Q: What does ML-r2SCAN, quasi-harmonic to first order give for Zr37Mn2N37 (Fm-3m)?
A: The r²SCAN orientation-averaged coefficient of linear thermal expansion at 300 K is 7.1 ×10⁻⁶ K⁻¹.

Task: estimate the ML-DFT-r2SCAN result for the Li impurity in Ag at T = 600 K.
Answer: segregation free energy at grain boundaries (ΔF<sub>seg</sub>) -0.09 eV